Rough figures, taken from calculations and perturbed at random

m-HfO2, nearest-neighbor Y_Hf–Y_Hf pair
functional: approximate DFT-HSE06
remark: the host may rearrange around Y_Hf–Y_Hf(+1); the host may rearrange around Y_Hf(+1)
Eb for Y_Hf[0] + Y_Hf[+] ⇌ (Y_Hf–Y_Hf)[+] (positive means attraction): 0.12 eV